Machine-learning estimates, not calculations

cubic DyH2 (111) grown on cubic TaC (100); ML-predicted r2SCAN+rVV10; work of separation 2.1 J/m²
cubic TiN (100) grown on AlB2-type YSi2 (10-11); ML-predicted r2SCAN+rVV10; work of separation 1.1 J/m²
AlB2-type ThNi2 (0001) grown on orthorhombic NaAlF4 (010); ML-predicted r2SCAN+rVV10 (remark: this method failed a lab check: work of separation); work of separation 0.4 J/m²
hexagonal ZrB2 (10-11) grown on tetragonal SnO2 (101); ML-predicted r2SCAN+rVV10 (remark: this method failed a lab check: work of separation); work of separation 3.2 J/m²
orthorhombic MoP2 (010) grown on hexagonal YB2 (10-10); ML-predicted r2SCAN+rVV10; work of separation 2.7 J/m²
orthorhombic CaTi2O4 (021) grown on trigonal Ta2C (01-11); ML-predicted r2SCAN+rVV10; work of separation 3.4 J/m²
cubic ZrRu (100) grown on tetragonal Zr2Si (001); ML-predicted r2SCAN+rVV10; work of separation 5.4 J/m²
orthorhombic KO (110) grown on hexagonal BN (0001); ML-predicted r2SCAN+rVV10; work of separation 0.3 J/m²
P4/nmm ZrS(001) on Pm-3n V3Si(100); ML-predicted r2SCAN+rVV10; work of separation 2.2 J/m²
Pnma TiB(001) on I-42d AgGaTe2(110); ML-predicted r2SCAN+rVV10 (remark: this method failed a lab check: work of separation); work of separation 2.2 J/m²
perovskite Ti3AlC (100) grown on AlB2-type YbSi2 (11-20); ML-predicted r2SCAN+rVV10; work of separation 2.8 J/m²
bcc W (110) grown on hexagonal Nb3S4 (10-10); ML-predicted r2SCAN+rVV10; work of separation 2.4 J/m²
Sn(100) on MoB(112) (α-MoB structure); ML-predicted r2SCAN+rVV10 (remark: this method has passed no lab check, and failed one on pairs that react); work of separation 1.9 J/m²
cubic AuZn (110) grown on C40 TaGe2 (0001); ML-predicted r2SCAN+rVV10; work of separation 2.1 J/m²
ilmenite-type CaSnO3 (10-14) grown on orthorhombic Bi2GeO5 (110); ML-predicted r2SCAN+rVV10; work of separation 1.4 J/m²
cubic SrN2O6 (100) grown on tetragonal CaO2 (001); ML-predicted r2SCAN+rVV10; work of separation 0.4 J/m²
Mg (0001) deposited on rock salt-type VN (110); ML-predicted r2SCAN+rVV10 (remark: this method has passed no lab check, and failed one on pairs that react); work of separation 2.4 J/m²
AgMg (110) deposited on lithium niobate-type LiNbO3 (11−20); ML-predicted r2SCAN+rVV10 (remark: this method failed a lab check: a work of adhesion's change between two substrates); work of separation 1.2 J/m²
tetragonal V3B2 (201) grown on tetragonal ZnSnAs2 (110); ML-predicted r2SCAN+rVV10 (remark: this method failed a lab check: work of separation); work of separation 2.5 J/m²
cubic HfC (100) grown on orthorhombic Nb2B3 (010); ML-predicted r2SCAN+rVV10; work of separation 5.3 J/m²
tetragonal AlInAs2 (100) [zincblende (110)] grown on tetragonal AgInSe2 (110); ML-predicted r2SCAN+rVV10; work of separation 1.4 J/m²
hexagonal Pt2Ge (10-10) grown on TiO2 (100) (P42/mnm); ML-predicted r2SCAN+rVV10 (remark: this method failed a lab check: work of separation); work of separation 0.6 J/m²
P4/mmm MnPd(110) on I4/mcm Fe2B(101); ML-predicted r2SCAN+rVV10; work of separation 3.3 J/m²
pyrochlore La2Zr2O7 (110) grown on cubic Cu3TaS4 (110); ML-predicted r2SCAN+rVV10; work of separation 0.7 J/m²